Surrogate-model predictions

Zn(0001)/BaTe(100) interface by ML-r²SCAN+rVV10 (remark: this method failed a lab check: work of separation) -> ideal work of separation 0.66 J m-2
Ag(111)/ScAlN$_{2}$(100) [wurtzite (11-20)] interface by ML-r²SCAN+rVV10 (remark: this method failed a lab check: work of separation) -> ideal work of separation 1.21 J m-2
Ti-terminated aluminium diboride-structured TiB$_{2}$(0001) covered by Pb(001) by ML-r²SCAN+rVV10 (remark: this method has passed no lab check, and failed one on pairs that react) -> ideal work of separation 2.75 J m-2
YbIn(100)/Ni$_{3}$S$_{2}$(10$\bar{1}$1) interface by ML-r²SCAN+rVV10 -> ideal work of separation 2.24 J m-2
Co$_{2}$MnSi(111)/MoC(10$\bar{1}$0) interface by ML-r²SCAN+rVV10 -> ideal work of separation 4.81 J m-2
ScPt(111)/MnAl(001) interface by ML-r²SCAN+rVV10 -> ideal work of separation 3.22 J m-2
K₂PtCl₄ (201) (P4/mmm)/Nb₂O₅ (111) (C2/c) interface by ML-r²SCAN+rVV10 -> ideal work of separation 0.41 J m-2
Fm-3m LaTe(100) on Pbam Y4C5(010) by ML-r²SCAN+rVV10 -> ideal work of separation 1.66 J m-2
PrHg(110)/RhSi(110) interface by ML-r²SCAN+rVV10 -> ideal work of separation 2.53 J m-2
TmMg(110)/FeSi(110) interface by ML-r²SCAN+rVV10 (remark: this method failed a lab check: work of separation) -> ideal work of separation 3.36 J m-2
LaRh$_{2}$(111)/Ta$_{5}$N$_{6}$(0001) interface by ML-r²SCAN+rVV10 -> ideal work of separation 3.63 J m-2
Sr(10$\bar{1}$1)/KDyS$_{2}$(10$\bar{1}$4) interface by ML-r²SCAN+rVV10 (remark: this method failed a lab check: work of separation) -> ideal work of separation 0.92 J m-2
V$_{5}$Si$_{3}$(110)/PbS(110) interface by ML-r²SCAN+rVV10 (remark: this method failed a lab check: work of separation) -> ideal work of separation 2.5 J m-2
ScSi(010)/SrCuAs(10$\bar{1}$0) interface by ML-r²SCAN+rVV10 (remark: this method failed a lab check: work of separation) -> ideal work of separation 1.45 J m-2
PrPt$_{2}$(111)/GaAs(110) interface by ML-r²SCAN+rVV10 (remark: this method failed a lab check: work of separation) -> ideal work of separation 2.01 J m-2
Tc(10$\bar{1}$1)/Cu(100) interface by ML-r²SCAN+rVV10 -> ideal work of separation 4.28 J m-2
P-43m Cu3TaTe4(100) on P63/mmc WSe2(0001) by ML-r²SCAN+rVV10 -> ideal work of separation 0.41 J m-2
P6/mmm AlB2(0001) on Fm-3m Rb2Se(111) by ML-r²SCAN+rVV10 (remark: this method failed a lab check: work of separation) -> ideal work of separation 0.31 J m-2
In(001)/PdAs$_{2}$(100) interface by ML-r²SCAN+rVV10 -> ideal work of separation 1.41 J m-2
Pm-3m LaSn3(110) on Pnma Sb2S3(100) by ML-r²SCAN+rVV10 (remark: this method failed a lab check: work of separation) -> ideal work of separation 0.76 J m-2
Pnma TiB(210) on Fm-3m Ir2P(100) by ML-r²SCAN+rVV10 -> ideal work of separation 5.73 J m-2
K$_{2}$HgO$_{2}$(001)/Cu$_{2}$HgSiTe$_{4}$(001) interface by ML-r²SCAN+rVV10 -> ideal work of separation 0.33 J m-2
P6/mmm YSi2(11-20) on F-43m GaAs(111)B by ML-r²SCAN+rVV10 (remark: this method failed a lab check: work of separation) -> ideal work of separation 1.44 J m-2
YCu$_{5}$(0001)/MoGe$_{2}$(100) interface by ML-r²SCAN+rVV10 -> ideal work of separation 3.15 J m-2
Pm-3m TiRe(110) on R-3 Y6WO12(10-11) by ML-r²SCAN+rVV10 (remark: this method failed a lab check: work of separation) -> ideal work of separation 1.93 J m-2
LaPd$_{3}$(111)/PdCoO$_{2}$(0001) interface by ML-r²SCAN+rVV10 -> ideal work of separation 3.71 J m-2
P63/mmc Ti2GaN(0001) on Pnma CaSnO3(100) by ML-r²SCAN+rVV10 (remark: this method failed a lab check: work of separation) -> ideal work of separation 4.48 J m-2
CaCN$_{2}$(01$\bar{1}$2)/Bi$_{2}$O$_{3}$(010) interface by ML-r²SCAN+rVV10 -> ideal work of separation 0.48 J m-2
Sc$_{3}$InN(111)/Mg$_{2}$Sn(111) interface by ML-r²SCAN+rVV10 (remark: this method failed a lab check: work of separation) -> ideal work of separation 1.33 J m-2
Cd(0001)/V$_{3}$Sb(111) interface by ML-r²SCAN+rVV10 -> ideal work of separation 2.21 J m-2
BaMoO$_{3}$(110)/Ir(100) interface by ML-r²SCAN+rVV10 -> ideal work of separation 2.33 J m-2
Pm-3n Nb3Pt(100) on P21/c Pd7Se2(10-1) by ML-r²SCAN+rVV10 -> ideal work of separation 4.22 J m-2